Estimated by a model fitted to DFT

α-quartz SiO2, Hf-on-Si substitution as a nearest neighbour of the S_O substitutional defect | ML-HSE06 (remark: shallow levels aren't counted) | CBM-referenced depth of ε(+2/+1): 6.55 eV